Estimates, from a fitted model

Columns: ML-estimated heat of formation [eV/atom]; ML-estimated thermal conductivity κ [W m⁻¹ K⁻¹]
SnRe3Cl14 is -0.84, 1.10
Gd3Al is -0.31, 7.2
Bi2Ca4O7 (space group Aea2) is -2.48, 2.02
V0.77W0.23O2 is -2.47, 3.97
Ho10CuS16 is -2.20, 1.32
BaCuSeO is -1.65, 1.60
HfAl0.85Pb2.15 is -0.20, 11.4
Ti3Co is -0.23, 7.2
ytterbium dioxide is -3.15, 5.8
Bi25AlO39 is -1.33, 1.09
Zr3Pd2 is -0.56, 11.7
Ir0.27Cr0.73O2 is -1.71, 14.2
As0.02P0.98 is -0.02, 16.9
GdZr2Si2 is -0.88, 16.9
CaTiGaO4F is -3.11, 2.93
Li4SiO5 is -2.54, 5.1
Cd2Nb is 0.04, 22.9
PrN2 is -1.03, 8.9
Mg0.29Cu0.71O is -1.42, 5.9
Cd3CoSbAs2 is -0.16, 1.72
LaCo4P12 is -0.60, 9.0
LiGaTeIBr is -0.98, 0.83
Ti2H4O3 is -1.62, 4.53
Ce2Ti is -0.06, 8.0
thallium(III) bromide is -0.58, 0.433
selenium tetrafluoride is -1.68, 1.28
CeBiS2Br2 (space group No. 14) is -1.48, 0.62
anti-bixbyite cadmium nitride is 0.26, 6.8
lanthanum sulfide iodide is -2.22, 1.03
Zr5Al3 is -0.47, 7.8
Pd3Sb is -0.48, 14.4
CaO2 is -2.26, 5.5